{"formula": "V2HO4F", "sg": "Cm", "case": "V/H site exchange, charge: 0", "xc": "ML-DFT (r2SCAN)", "energy to exchange two nearby atoms [eV]": 1.87}
{"formula": "SrCo4B4(01-12) surface", "sg": "P3m1", "xc": "ML-DFT (r2SCAN)", "work function [eV]": 3.59}
{"formula": "a-Si–Al–Ca–O–N (30.6 at.% Si, 6.2 at.% Al, 1.9 at.% Ca, 38.6 at.% O and 22.6 at.% N)", "xc": "ML-DFT (r2SCAN)", "remark": "a learned potential made the glass", "static dielectric constant": 6.67}
{"formula": "amorphous Y0.9Ti0.1O1.13N0.28 on Si", "xc": "ML-r2SCAN with hybrid band edges", "remark": "a learned potential made the glass; this method failed a lab check", "electron barrier [eV]": 1.31}
{"formula": "SrPoSe2", "sg": "Pm", "case": "V_Sr defect, Δμ at the growth limit of lowest defect ΔHf", "xc": "ML-r2SCAN+rVV10 with HSE06 band edges", "remark": "further charges may be stable", "formation energy with Fermi level in mid gap [eV]": 0.73}
{"formula": "PbHf0.75Ti0.25O3/PbHfO3 heterostructure, pseudomorphic on BaSn0.25Ti0.75O3(001)", "xc": "an ML model of a dielectric-dependent hybrid + SOC", "remark": "this method failed a lab check", "hole barrier from the first layer into the second [eV]": 0.12}
{"formula": "a-TaO (atomic ratio Ta:O = 55:45, mass density 1.951 g cm⁻³)", "xc": "ML-DFT (r2SCAN)", "remark": "a learned potential made the glass", "static dielectric constant": 18.8}
{"formula": "YB3", "sg": "P4/mbm", "xc": "ML-hybrid DFT (HSE06)", "formation energy [eV per atom]": -0.60}
{"formula": "KRb3InAtO6", "sg": "P-1", "case": "(100) surface", "xc": "an ML model of the study of adsorption in HSE06+D4 (starting from r2SCAN's structures)", "adsorption energy of O by HSE06+D4 [eV]": 2.66}
{"formula": "Zr2Ag on GaAs(001)", "xc": "ML-r2SCAN with HSE06 band edges", "remark": "this method failed a lab check", "electron barrier [eV]": 0.42}
{"formula": "Fm-3m ZrO2(110) on I-42d CuInSe2(101)", "xc": "ML-r2SCAN+rVV10", "remark": "this method failed a lab check", "work of separation [J/m²]": 0.82}
{"formula": "P2InGa(331) surface", "sg": "Fm-3m", "xc": "ML-DFT (r2SCAN)", "work function [eV]": 4.72}
{"formula": "Ba5Bi6Sb4Ru10", "sg": "I4/mmm", "case": "neutral V_Ru defect, Ru-rich growth conditions", "xc": "ML-DFT (r2SCAN)", "formation energy [eV]": -0.32}
{"formula": "CaMnO(SeO3)", "sg": "P-1", "xc": "ML-r2SCAN+U", "formation energy [eV per atom]": -2.01}
{"formula": "C16H20O3S(11-1) surface", "sg": "Cc", "xc": "ML-r2SCAN+rVV10", "ionization potential [eV]": 5.43}
{"formula": "Hf2ZrMo3", "sg": "P-62m", "xc": "ML-r2SCAN, quasi-harmonic to first order", "mean linear thermal expansion at 300 K by r2SCAN [10⁻⁶/K]": 6.2}